Estimates for ideal, clean interfaces

Task: estimate the ML-estimated r2SCAN+rVV10 result for CuRhO₂(10-14) [R-3m] covered by Ca₃SiO(001) [Pnma].
Answer: work of separation 3.54 J/m²

Q: What does ML-estimated r2SCAN+rVV10 give for Sr₂Nb₂O₇(010) [Cmc2₁] covered by CuAl₂(101) [I4/mcm] (remark: this method failed a lab check: work of separation)?
A: The work of separation is 1.39 J/m².

Task: estimate the ML-estimated r2SCAN+rVV10 result for La₂SiO₅(010) [P2₁/c] covered by Te₃SeO₈(001) [P-1].
Answer: work of separation 0.67 J/m²

Q: What does ML-estimated r2SCAN+rVV10 give for Cmcm YSi(111) on Fm-3m Co2MnSi(111)?
A: The work of separation is 3.53 J/m².

Task: estimate the ML-estimated r2SCAN+rVV10 result for Mg₂Sn(110) [Fm-3m] covered by SrZrO₃(001) [Pnma].
Answer: work of separation 1.28 J/m²

Q: What does ML-estimated r2SCAN+rVV10 give for the Sr(001)–NaF(110) interface (remark: this method failed a lab check: a work of adhesion's change between two substrates)?
A: The work of separation is 0.81 J/m².

Task: estimate the ML-estimated r2SCAN+rVV10 result for P-3m1 PtSe2(0001) on P6/mmm LaGa2(10-11).
Answer: work of separation 1.04 J/m²

Q: What does ML-estimated r2SCAN+rVV10 give for ScPt₃(111) [Pm-3m] covered by TaO₂(101) [P4₂/mnm]?
A: The work of separation is 3.41 J/m².

Task: estimate the ML-estimated r2SCAN+rVV10 result for CsBr(110) [Pm-3m] covered by DyNiSb(100) [F-43m].
Answer: work of separation 0.67 J/m²

Task: estimate the ML-estimated r2SCAN+rVV10 result for Rb₂TeCl₆(100) [Fm-3m] covered by Co₂Si(001) [Pnma] (remark: this method failed a lab check: work of separation).
Answer: work of separation 0.44 J/m²

Q: What does ML-estimated r2SCAN+rVV10 give for Pnma TlAgTe(001) on P41212 TeO2(101)?
A: The work of separation is 0.61 J/m².

Task: estimate the ML-estimated r2SCAN+rVV10 result for Zn(0001) [P6₃/mmc] covered by Co₂AlSi₂(01-11) [P-3m1].
Answer: work of separation 1.88 J/m²